crystal	symmetry	case	functional	remark	transition level above valence band (+1/0) [eV]
Y₂WO₆	P2₁2₁2₁	Se_O	ML-DFT-HSE06	further charges may be stable	2.12
Ca₄MgS₅	I4/mmm	V_S	ML-DFT-HSE06	further charges may be stable	2.78
Ba₂ZnO₃	Cmc2₁	V_O	ML-DFT-HSE06	further charges may be stable	2.59
Bi3AsSe6	P-1	Sn on Bi's site	ML-DD-RSH-CAM	further charges may be stable	0.50
Cd4TeSe3	Pmm2	Cr on Cd's site	ML-r²SCAN+rVV10 with HSE06 band edges	further charges may be stable	0.38
Rb₂S₂	P6̄2m	N_S	ML-DD-RSH-CAM	further charges may be stable	2.11
leiteite (ZnAs₂O₄)	-	C_O	ML-DFT-HSE06	further charges may be stable	1.80
CdInPSe	R3m	Sn_Cd	ML-DFT-HSE06	further charges may be stable	1.28
La₆Zn₂H₂SO₁₅	P222	Oᵢ	ML-DD-RSH-CAM	further charges may be stable	1.69
MgHgZn2S4	I-42m	Al on Mg's site	ML-DFT-HSE06	further charges may be stable	2.66
wurtz-stannite Ag₂CdSnS₄	-	Cd_Ag	ML-r²SCAN with HSE06 band edges	further charges may be stable	1.37
InGaAs2	P-4m2	Ti on In's site	ML-DFT-HSE06	further charges may be stable	0.23
Zn4SeS3	P-43m	Se on Zn's site	ML-r²SCAN with HSE06 band edges	further charges may be stable	0.74
BeTe	F4̄3m	Hᵢ	ML-r²SCAN with HSE06 band edges	further charges may be stable	0.82
LaGeBO5	P31	Al on Ge's site	ML-DFT-HSE06	further charges may be stable	0.42
SrThP2	I41/amd	Nb on Th's site	ML-r²SCAN+rVV10 with HSE06 band edges	further charges may be stable	0.56
MgZn₂N₂	P3̄m1	Al_Mg	ML-r²SCAN with HSE06 band edges	further charges may be stable	1.44
V₉Sb₇O₃₂	P1̄	vanadium-on-Sb antisite	ML-DFT-HSE06	further charges may be stable	0.57
LiCuHgSiSe₄	I4̄	Hᵢ	ML-DFT-HSE06	further charges may be stable	1.30
Ag₂CdSiTe₂Se₂	C2	F_Te	ML-r²SCAN+rVV10 with HSE06 band edges	further charges may be stable	1.30
Sr₂TaN₃	C2/c	W_Ta	ML-DFT-HSE06	further charges may be stable	2.70
Sr₂Si	Pnma	C_Si	ML-DFT-HSE06	further charges may be stable	0.48
Zn2TeS	I-42d	S on Zn's site	ML-r²SCAN+rVV10 with HSE06 band edges	further charges may be stable	0.35
ZnGaRhO4	Imma	Pm on Rh's site	ML-DFT-HSE06	further charges may be stable; 4f levels left out	0.24